A fitted model's guesses (not simulated directly)

At the ML-r2SCAN meta-GGA level, a La3Ni/Al2O3 stack, interfacial oxygen 4.5 nm⁻² (remark: a learned potential made the glass) shows a W_sep (unrelaxed) of 3.12 J m⁻². At the ML-r2SCAN meta-GGA level, In3AlSb2As2 [C2] shows an electronic contribution to the dielectric constant from r2SCAN of 12.7. According to ML-r2SCAN meta-GGA, MgZr4Zn3(10-11) surface [P63/mmc] has a surface energy per unit area of 1.74 J m⁻². According to ML-r²SCAN+rVV10, V_Se^0 in Gd4Te3Se4 [C2/m] (Se-rich) has a formation energy of 3.83 eV.